Surrogate-model predictions

Within ML-estimated r2SCAN+rVV10, Pm-3m Ti3AlN(110) on Pnma Pt2Ge3(201) is found to have an interfacial work of separation of 4.2 J/m2.
hexagonal Cr<sub>2</sub>AlC(0001) on top of monoclinic Te<sub>2</sub>O<sub>5</sub>(001) was studied in ML-estimated r2SCAN+rVV10 (remark: this method failed a lab check: work of separation), where its interfacial work of separation equals 3.11 J/m2.
Fd-3m ZnAl2S4(100) on R-3m BaTiF6(10-10) was studied in ML-estimated r2SCAN+rVV10, where its interfacial work of separation equals 0.6 J/m2.
Fm-3m Pt(100) on P63/mmc TaS2(0001) was studied in ML-estimated r2SCAN+rVV10, where its interfacial work of separation equals 2.09 J/m2.
Within ML-estimated r2SCAN+rVV10, P63/mmc Ho(10-10) on Fm-3m K2Pt(111) (remark: this method failed a lab check: work of separation) is found to have an interfacial work of separation of 1.3 J/m2.
Within ML-estimated r2SCAN+rVV10, tetragonal TiAl(101) on top of TaN(10-10) [P-62m] is found to have an interfacial work of separation of 4.04 J/m2.
Within ML-estimated r2SCAN+rVV10, I41/amd LuPO4(100) on P-3m1 Sm2O2S(0001) is found to have an interfacial work of separation of 1.33 J/m2.
Within ML-estimated r2SCAN+rVV10, hexagonal YSi<sub>2</sub>(10-10) on top of orthorhombic Ta<sub>3</sub>N<sub>5</sub>(001) (remark: this method failed a lab check: work of separation) is found to have an interfacial work of separation of 1.46 J/m2.
Within ML-estimated r2SCAN+rVV10, tetragonal Sr<sub>2</sub>Nb<sub>5</sub>O<sub>9</sub>(001) on top of orthorhombic YGe(010) is found to have an interfacial work of separation of 2.45 J/m2.
Fm-3m VH2(110) on Fm-3m Ir(111) was studied in ML-estimated r2SCAN+rVV10, where its interfacial work of separation equals 4.3 J/m2.
Pm-3m AuZn(110) on F-43m CuCl(110) was studied in ML-estimated r2SCAN+rVV10 (remark: this method failed a lab check: work of separation), where its interfacial work of separation equals 0.89 J/m2.
cubic K(100) on top of cubic Ti<sub>3</sub>AlN(110) was studied in ML-estimated r2SCAN+rVV10, where its interfacial work of separation equals 0.75 J/m2.
Within ML-estimated r2SCAN+rVV10, Be(0001) on KBr(001) (rock salt structure) (remark: this method failed a lab check: a work of adhesion's change between two substrates) is found to have an interfacial work of separation of 0.33 J/m2.
Within ML-estimated r2SCAN+rVV10, P-3m1 ZrS2(0001) on P21/m V2O5(001) is found to have an interfacial work of separation of 0.21 J/m2.
TiSi<sub>2</sub>(001) [Fddd] on top of orthorhombic Ti<sub>9</sub>Se<sub>2</sub>(010) was studied in ML-estimated r2SCAN+rVV10, where its interfacial work of separation equals 2.6 J/m2.
Within ML-estimated r2SCAN+rVV10, trigonal Pr<sub>2</sub>O<sub>2</sub>S(01-11) on top of rhombohedral Sr<sub>2</sub>NI(10-11) is found to have an interfacial work of separation of 0.61 J/m2.
Within ML-estimated r2SCAN+rVV10, P-3m1 Ta2C(0001) on R-3m CuGaO2(01-12) (remark: this method failed a lab check: work of separation) is found to have an interfacial work of separation of 2.82 J/m2.
Within ML-estimated r2SCAN+rVV10, La(001) on TiC(110) (rock salt structure) (remark: this method has passed no lab check, and failed one on pairs that react) is found to have an interfacial work of separation of 3.29 J/m2.
tetragonal Ti<sub>3</sub>Ge(110) on top of cubic NaBr(110) was studied in ML-estimated r2SCAN+rVV10 (remark: this method failed a lab check: work of separation), where its interfacial work of separation equals 0.6 J/m2.
Within ML-estimated r2SCAN+rVV10, Cmcm Pd3S(110) on P63/mmc AuSn(0001) is found to have an interfacial work of separation of 2.43 J/m2.
Within ML-estimated r2SCAN+rVV10, orthorhombic ZrGe<sub>2</sub>(010) on top of cubic Mo(111) is found to have an interfacial work of separation of 3.87 J/m2.
hexagonal MoSe<sub>2</sub>(0001) on top of orthorhombic CaNb<sub>2</sub>O<sub>4</sub>(010) was studied in ML-estimated r2SCAN+rVV10, where its interfacial work of separation equals 0.97 J/m2.
Within ML-estimated r2SCAN+rVV10, P63/mmc Cr2AlC(0001) on Cmcm ZrGe2(021) is found to have an interfacial work of separation of 3.87 J/m2.
Within ML-estimated r2SCAN+rVV10, tetragonal AgTcO<sub>4</sub>(112) on top of cubic Ca<sub>3</sub>BiN(110) is found to have an interfacial work of separation of 1.16 J/m2.